Calculated results with some random noise added

1. baddeleyite-type hafnia, hafnium-site niobium adjacent to hafnium-site aluminum: approximate DFT-HSE06 (-/2-) CTL above the VBM 4.47 eV
2. alpha-quartz silicon dioxide, fluorine at an interstitial site adjacent to oxygen-site carbon: approximate DFT-HSE06 (remark: C_O–F_i(-3) can rearrange into a lower defect; C_O–F_i(-3) may not be converged; C_O–F_i can rearrange into a lower defect) (-/3-) CTL above the VBM 6.54 eV
3. monoclinic HfZrO4 (HZO) (Pc, no. 7), hafnium-site titanium, chemically ordered alloy: approximate DFT-HSE06 (-/2-) CTL above the VBM 5.49 eV